However they are worded, all statements below give machine-learned estimates of the named method's results, not calculations or measurements. Some random noise has been added.

As for ZnWO4(010) covered first with F at a coverage of 0.15 ML and then with Pd(111) (remark: not checked against measurements), the relaxed separation work (lower of the values for leaving the impurity on the film or on the substrate) with estimated r2SCAN comes out at about 0.5 J/m².
This section concerns the Pt(111)/CaF2(111) boundary decorated with B at a coverage of 0.62 ML (remark: this method failed a lab check: a work of adhesion's change between two substrates), whose relaxed separation work in estimated r2SCAN+rVV10 is 0.84 J/m².
Method: estimated HSE06; property: pair binding energy (positive if bound) for neutral defects; structure: the Ni-Te pair (Ni_i–Te_P) in zinc-blende InP; value: 0.3 eV.
Checked the estimated r2SCAN minimum segregation energy (interface minus semiconductor interior, at the most favourable site) for B at a site normally held by Si at the interface of SiGe3(001) with an overlayer of amorphous Y0.9Hf0.1O1.55 (remark: an idealized interface; a learned potential made the glass) and got -0.89 eV.
Density functional theory with estimated r2SCAN puts the work of separation (relaxed, with the impurity staying on whichever surface gives the lower energy) for Si-ended W5Si3(110) coated with Sb(0001), with 12.0 atoms/nm² of O at the boundary (remark: not checked against measurements) at 0.0 J/m².
Question: For Ni on Ge's site next to interstitial Na in diamond-cubic Ge (Fd-3m), what is the complex binding energy (neutral defects, energy released on pairing) in estimated HSE06? Answer: 0.9 eV.
The predicted best-site segregation energy for the Gd3Si5 (AlB2 type with ordered vacancies)/Si(110) interface with one Be atom in place of a host Si atom (remark: an idealized interface), using estimated r2SCAN, is about -1.8 eV.
The short answer is that the estimated HSE06 overall binding energy for a vacancy with one Mg and three Sb on neighbouring lattice sites in diamond cubic Si (Fd$\bar{3}$m, #227) (remark: all defects neutral) is 7.02 eV.
The estimated HSE06 prediction for the binding energy of the complex (neutral pair from neutral constituents, > 0 is attractive) of H on F's site next to interstitial Mn in CaF2 (Fm-3m) is 4.56 eV.
Estimated film-substrate work of separation (including relaxation, with the impurity remaining on the surface where it is more stable) for O-ended PdCoO2(0001) coated with Ru(0001), with 0.29 ML of B at the boundary (remark: not checked against measurements) (estimated r2SCAN): 2.80 J/m².
Property: film-substrate work of separation (including relaxation, with the impurity remaining on the surface where it is more stable); system: the Cu3Au(111)/SrO(001) interface after the addition of 2.3 atoms of F per square nanometre (remark: this method failed a lab check: a work of adhesion's change between two substrates); estimated r2SCAN+rVV10 value: about 1.1 J/m².
Q: What is the estimated r2SCAN+rVV10 relaxed film-substrate work of separation for Zn(0001) bonded to HfSi(111) with S impurities at 4.1e14 cm⁻² in between (remark: this method has passed no lab check, and failed one on pairs that react)? A: about 0.9 J/m².
